Estimates, from a fitted model

Lab notebook, p. 12: GdNbGe, ML-estimated Debye temperature Θ_D = 279 kelvins

SrCo2Ga9 | ML-estimated Debye θ | 309 K

Subject: Nb4.75Ta0.25Ni4As4 ML-estimated Debye temperature
Hi, the value is 430 K.

GdPd2C2 has an ML-estimated Debye temperature that is 289 K.

ML-estimated Debye temperature θ_D (Nb3AuC2): 340 K

# ML-estimated Debye temperature of Ga0.63TeIn0.21: 170 K